Estimates, from a fitted model

# ML-estimated volume per atom [Å³]; ML-estimated melting point T_m [K]
Sr2CsCd3O6: 15.9 1686
SmCu4Hg: 15.9 1199
rhombohedral ordered Ba1.5Ca0.5O6SbY (#146): 14.6 2295
Sr3Zn2Cu2As4: 22 1435
NaYB2O5: 11.6 1438
H14PdC10Br2Cl2O2: 12.0 407
RbTbZnSe3: 28 1448
Sb3Se4: 28 851